Output of a DFT surrogate for known or invented materials (not first-principles results).

crystal, symmetry, system, theory, remark, result
AlFeIrZr, "F-43m, #216", "Al-site vacancy (V_Al), under the most favorable growth conditions for the defect", ML-r2SCAN with HSE06 band edges, further charges may be stable, formation energy ΔE_f with the Fermi level at the center of the bandgap 2.08 eV
SiTeTi (0 0 1) surface, "I4/mmm, #139", -, ML-DFT (r2SCAN), -, surface energy 0.10 J m-2
Ag5OTe4, "P-1, #2", -, ML-DFT (r2SCAN), -, plasma frequency ω_p 2.33 eV
B2Co2O3S2 (01-12) surface, "R3, #146", -, ML-DFT (r2SCAN), -, surface energy 0.56 J m-2
LaScO3/BaTiO3 on SrSnO3(001), -, -, an ML model of a dielectric-dependent hybrid+SOC, this method failed a lab check, VBO (first layer relative to the second layer) -0.30 eV
In3S6ScSe8Sn4, "P-1, #2", Se-site vacancy (V_Se), ML-r2SCAN with HSE06 band edges, further charges may be stable, transition level ε(0/−) measured from the VBM 1.41 eV
Cu2Ga3In5Sr2Y6, "Pmc21, #26", -, ML-DFT (r2SCAN), -, predicted electronic band gap 0.00 eV
Ir2PdRuSr8, "P2/m, #10", -, ML-DFT (r2SCAN), -, plasma frequency ω_p 2.04 eV
Pb0.5Ca0.5TiO3/Pb0.5Sr0.5TiO3 heterojunction (substrate: La0.5Y0.5ScO3(001)), -, -, an ML model of a dielectric-dependent hybrid+SOC, this method failed a lab check, VBO (first layer relative to the second layer) 0.14 eV
Bi5P2N3O20, P21/c, (10-2) surface, ML-DFT (r2SCAN), -, ionization potential 7.01 eV
ordered Hg0.75Zn0.25S, "P-43m, #215", Cl substituting for S (Cl_S), ML-r2SCAN+rVV10 with HSE06 band edges, further charges may be stable, transition level ε(+/0) measured from the VBM 1.01 eV
NiTe2 (0001) on a K2Pt (111) substrate, -, -, ML-r2SCAN+rVV10 with HSE06 band edges, this method failed a lab check, electron injection barrier 1.42 eV
Al12Bi12Ir3Mn8Rh3, "C2, #5", "neutral Rh-site vacancy (V_Rh), in the rhodium-rich limit", ML-DFT (r2SCAN), -, energy of formation 2.13 eV
hexagonal NbN (10-10) on a CaGeN2 (110) substrate, -, -, ML-r2SCAN+rVV10 with HSE06 band edges, this method failed a lab check, electron injection barrier 2.51 eV
"I-42d ZnGeAs2(110) on Fd-3m Ge(100), fit 4", -, -, ML-r2SCAN+rVV10 with HSE06 band edges, -, VBO (film relative to the substrate) -0.43 eV
Na4LaO, F-43m, (100) surface, ML-DFT (r2SCAN), -, surface energy 0.23 J m-2
Au4Ca3V4 (0 1 0) surface, "Immm, #71", -, ML-DFT (r2SCAN), -, vacuum work function 3.46 eV
LaIn0.75Al0.25O3/PbTiO3 heterojunction (substrate: YInO3(001)), -, -, an ML model of a dielectric-dependent hybrid+SOC, this method failed a lab check, VBO (first layer relative to the second layer) -0.96 eV
F3FeK, "P42/mnm, #136", temp. 300 K, ML-r2SCAN+U, -, lattice thermal conductivity without isotope scattering 2.27 W/(m K)
"glassy S-Te-Ge (41 at.% Te and 17 at.% Ge, balance S)", -, -, ML-r2SCAN+rVV10, a learned potential made the glass, Young's modulus 17.3 GPa
CoPt (101) on a SrCaSi (001) substrate, -, -, ML-r2SCAN+rVV10 with HSE06 band edges, this method failed a lab check, electron injection barrier 0.47 eV
1L-ZrNCl/TaSe2, -, -, ML-r2SCAN+rVV10, -, unrelaxed work of adhesion 0.23 J m-2
AlScSe3, "R3m, #160", temp. 300 K, ML-r2SCAN+rVV10, -, lattice thermal conductivity without isotope scattering 12.0 W/(m K)
Ba8N2S, "C2/m, #12", -, ML-r2SCAN+rVV10, -, plasma frequency ω_p 1.28 eV
Cd3SSeTe (11-20) surface, "P3m1, #156", -, ML-r2SCAN+rVV10, -, surface energy 0.38 J m-2
Sr2Pd3Cd, Pnma, (114) surface, ML-DFT (r2SCAN), -, surface energy 0.81 J m-2
K8Zn4Si3SnO16, P3m1, "Zn migration by the vacancy mechanism, charge: 2, path: the easiest", ML-HSE06 on a learned potential's paths, -, E_mig 1.25 eV
ZrPt3/AlN (000-1) metal-semiconductor junction, -, -, ML-r2SCAN with HSE06 band edges, this method failed a lab check, electron injection barrier 2.61 eV
NiCoVO5, C2/c, -, ML-r2SCAN+U, -, E_form -1.65 eV per atom
InNaO7P2, "P21/c, #14", -, ML-DFT (r2SCAN), -, hole effective mass m_p* 6.0 mₑ
Ge14IrO32Ti, "Cmmm, #65", -, ML-DFT (r2SCAN), -, static dielectric constant 15.6
Au2Ba6Zn, "Fmmm, #69", -, ML-r2SCAN+rVV10, -, B_0 17.4 GPa